{"formula": "amorphous Si-Y-O-N (cation ratio Si:Y = 75:25, N/(N+O) = 0.06)", "xc": "ML-r2SCAN+rVV10", "remark": "a learned potential made the glass", "Young's modulus [GPa]": 84}
{"formula": "strontium beryllium oxide SrBeO₂", "sg": "Pna2₁", "case": "for T = 300 K", "xc": "ML-DFT (r2SCAN)", "lattice thermal conductivity κ_pure of isotopically pure material [W m⁻¹ K⁻¹]": 3.9}
{"formula": "Cu₂HgSiTe₂S₂", "sg": "C2", "case": "nitrogen incorporated on the tellurium sublattice", "xc": "ML-hybrid DFT (HSE06)", "remark": "further charges may be stable", "transition level ε(0/-1) measured from the VBM [eV]": 0.04}
{"formula": "palladium indium selenide Pd₅InSe", "sg": "P4/mmm", "xc": "ML-DFT (r2SCAN)", "room-temperature resistivity [μΩ-cm]": 32.5}
{"formula": "CuZn7", "sg": "Fm-3m", "xc": "ML-DFT (r2SCAN)", "room-temperature resistivity [μΩ-cm]": 5.2}
{"formula": "trigonal ZrMo₂O₈", "sg": "P3̄1c", "xc": "ML-r2SCAN+rVV10", "effective hole mass [m_0]": 5.3}
{"formula": "Mn", "sg": "P4₁32", "case": "isolated Ge solute atom", "xc": "ML-DFT (r2SCAN)", "heat of solution with respect to the pure elemental solute [eV]": -0.59}
{"formula": "TaSi", "sg": "I41md", "case": "Si and Ta on each other's sites, charge: 0", "xc": "ML-DFT (r2SCAN)", "formation energy of a close antisite pair [eV]": 5.07}
{"formula": "intermetallic TiV₂Al", "sg": "Immm", "case": "paired Ti-on-V and V-on-Ti antisites, charge: 0", "xc": "ML-DFT (r2SCAN)", "formation energy of a close antisite pair [eV]": 0.25}
{"formula": "K0.5Ag0.5NbO3/NaNbO3 on SrSn0.5Ti0.5O3(001)", "xc": "an ML model of a dielectric-dependent hybrid + SOC", "remark": "this method failed a lab check", "valence band discontinuity ΔE_v (positive if higher in K₀.₅Ag₀.₅NbO₃) [eV]": 0.35}
{"formula": "amorphous Ge–Si–Se (10 at.% Ge, 12 at.% Si and 78 at.% Se)", "xc": "ML-r2SCAN+rVV10", "remark": "a learned potential made the glass", "ρ [g/cc]": 3.84}
{"formula": "MnZn4", "sg": "Im-3m", "case": "(110) surface", "xc": "ML-DFT (r2SCAN)", "workfunction [eV]": 4.08}